Task: estimate the ML-r²SCAN+rVV10 result for SbIn₂O₃F₃(111) surface in Pbcm.
Answer: ionization potential (IP) 6.43 eV

Q: What does ML-r²SCAN+rVV10 give for Al₂AsP(100) surface in Pmc2₁?
A: The ionization potential (IP) is 5.82 eV.

Task: estimate the ML-r²SCAN+rVV10 result for Nd₂NiPtO₆(010) surface in P2₁/c (remark: 4f levels left out).
Answer: ionization potential (IP) 5.51 eV

Task: estimate the ML-r²SCAN result for BeCr₂O₄(001) surface in P2₁/m.
Answer: ionization potential (IP) 5.05 eV

Q: What does ML-r²SCAN+rVV10 give for In₂SiTe(112) surface in I4̄2d?
A: The ionization potential (IP) is 4.98 eV.

Task: estimate the ML-r²SCAN result for LaSbTe(111) surface in Pnma.
Answer: ionization potential (IP) 4.21 eV

Q: What does ML-r²SCAN give for WSeS(101̄0) surface in P6₃mc?
A: The ionization potential (IP) is 5.10 eV.

Task: estimate the ML-r²SCAN result for Mg₃SrO₄(105) surface in I4/mmm.
Answer: ionization potential (IP) 4.05 eV

Task: estimate the ML-r²SCAN+U result for the (20-1) surface of CuNpBr6 in C2.
Answer: ionization potential (IP) 6.94 eV

Q: What does ML-r²SCAN+rVV10 give for the (001) surface of Li2BaPH in Cmcm?
A: The ionization potential (IP) is 3.17 eV.

Task: estimate the ML-r²SCAN result for Mg₄AlNbO₈(010) surface in Cmmm.
Answer: ionization potential (IP) 6.19 eV

Task: estimate the ML-r²SCAN+rVV10 result for Cr₂OSe(301̄) surface in P2₁/m.
Answer: ionization potential (IP) 4.60 eV